Estimated by a model fitted to DFT

Calculations on Ag migration by the vacancy mechanism in ZrN in Fm-3m (rock-salt, on N's site, paired with a vacancy of N) with ML-r2SCAN yield a migration enthalpy of 3.7 eV. Calculations on F migration by the vacancy mechanism in GaP in F-43m (zinc-blende, on P's site, paired with a vacancy of P, charge +3) with ML-HSE06 yield a migration enthalpy of 2.55 eV.